Machine-learning estimates, not calculations

Calculations on P4/nmm CuMnAs(001) on Fm-3m PtSn2(111) with estimated r²SCAN+rVV10 yield a work of separation per unit area of 1.95 J m-2. With estimated r²SCAN+rVV10, we obtain for a film of P4_2/mnm TaO2(110) on Fm-3m CaS(100) (remark: this method failed a lab check: work of separation) a work of separation per unit area of 0.98 J m-2. With estimated r²SCAN+rVV10, we obtain for a film of Pnma Cr3C2(001) on Fd-3m ZnAl2O4(100) (remark: this method failed a lab check: work of separation) a work of separation per unit area of 2.95 J m-2. With estimated r²SCAN+rVV10, we obtain for a film of P4_2/mnm MoO2(100) on F-43m InSb(100) (remark: this method failed a lab check: work of separation) a work of separation per unit area of 0.48 J m-2.